Crystal & Symmetry & Functional & γ_surf [J m-2] \\
\hline
Na3AlAs2 (100) surface & Ibam, No. 72 & ML-r2SCAN & 0.40 \\